Estimates, from a fitted model

# ML-estimated mean atomic volume [Å³]; ML-estimated formation enthalpy [eV/atom]
ThNiSn2 intermetallic = 22.4 -0.63
Zr2USe6 = 25.3 -1.5
U6Zn7Ga21 intermetallic = 18.73 -0.34
Rb2UCrBr2O12 = 17.31 -1.4
Th7Pd3 intermetallic = 27.6 -0.52
Ba1.2Cd0.8ThAg2S5 = 24.1 -1.4
CsNpW2O8 = 15.33 -2.7
uranium rubidium silver selenide URb3Ag4Se6 = 27.9 -0.9
thorium nickel antimonide Th3Ni3Sb4 = 22.0 -1.0